# Estimates from a network trained on simulations for real and hypothetical materials

LiPtH$_3$ (space group Pm$\bar{3}$m, no. 221) by ML-r2SCAN, from the Fermi surface → mean plasma frequency 7.19 eV
SmCrO$_4$F(10$\bar{2}$) surface (space group P2$_1$/c, no. 14), from the bulk band edges by ML-HSE06 (remark: 4f levels left out) → ionization energy 9.03 eV
Ag2PdAlBr6 (space group P-1) by ML-r2SCAN → mean electron effective mass 2.9 m_e
HfGa$_3$ contact on Ge(001) by ML-r2SCAN with HSE06 band edges (remark: this method failed a lab check) → electron barrier 0.48 eV
ordered Cs$_2$PaTlMoSe$_{0.5}$S$_{5.5}$ (space group P$\bar{1}$, no. 2), $\mathrm{N_{S}}$ by ML-r2SCAN with HSE06 band edges (remark: further charges may be stable) → transition level above valence band (0/-1) 0.54 eV
Ni$_3$Cu$_5$In$_{16}$(310) surface (space group P422, no. 89) by ML-RPBE → adsorption energy of H by RPBE -0.01 eV
ZnS0.3125Te0.6875/Zn0.8125Cd0.1875S0.5625Se0.4375 on ZnSe(001) by ML-HSE06 with spin–orbit coupling (remark: this method failed a lab check) → hole barrier from the first layer into the second 1.17 eV
L12-ordered CoPt$_3$, Co and Pt on each other's sites, charge: 0 by ML-r2SCAN → energy to exchange two nearby atoms 0.57 eV
In0.0625Al0.125Ga0.8125As/In0.4375Ga0.5625As0.8125P0.1875 on Cd0.625Mg0.375S(110) by ML-HSE06 with spin–orbit coupling (remark: this method failed a lab check) → electron barrier from the first layer into the second -0.10 eV
rhombohedral neodymium aluminum borate (space group #155) by ML-r2SCAN → electronic permittivity 3.15
LaAs3O9 (space group Cmcm) by ML-DD-r2SCANH with spin-orbit coupling → predicted band gap 5.02 eV
Ta2Ni on AlN(10-10) by ML-r2SCAN → interface energy 2.46 J/m²
Li2SnO3 (space group Pnma), (001) surface by ML-r2SCAN → surface energy 1.01 J/m2
amorphous SiO$_2$/HfO$_2$ stack with an oxide layer whose cations are 75% titanium and 25% lutetium by ML-r2SCAN (remark: a learned potential made the glass; this method failed a lab check; the HfO2 is largely crystalline) → threshold shift -0.063 V
HfNi2Si2 on O-terminated diamond(001) by ML-r2SCAN with HSE06 band edges (remark: this method failed a lab check) → electron barrier 2.98 eV
C$_4$H$_8$N$_{10}$O$_2$ (space group P$\bar{1}$, no. 2) by ML-HSE06 → predicted band gap 3.92 eV
MnV2Te6 (space group P-3m1) by ML-HSE06 → predicted band gap 0.00 eV
RbTlAu$_2$I$_4$ (space group I222, no. 23) by ML-HSE06 → predicted band gap 3.03 eV
Rb2Mg6HgH16Ir3 (space group Imm2) by ML-r2SCAN → predicted band gap 0.00 eV
non-crystalline As$_{42}$Te$_{30}$Se$_{28}$ by an ML model of a learned potential → density 4.83 g/cm³
Mg$_6$Ru$_2$Si (space group Pmm2, no. 25) by ML-r2SCAN → predicted band gap 0.00 eV
non-crystalline SrO/B$_2$O$_3$-doped SiO$_2$ (18.5 mol% SrO and 2.6 mol% B$_2$O$_3$) by ML-r2SCAN+rVV10 (remark: a learned potential made the glass) → formation energy -3.02 eV/atom
CoZrNi$_2$ (space group Pmma, no. 51) by ML-r2SCAN, from the Fermi surface → mean plasma frequency 2.90 eV
non-crystalline Mo$_{47}$H$_{26}$Te$_{17}$N$_{10}$ (mass density 2.795 g cm⁻³) by ML-r2SCAN+rVV10 (remark: a learned potential made the glass) → formation energy 0.14 eV/atom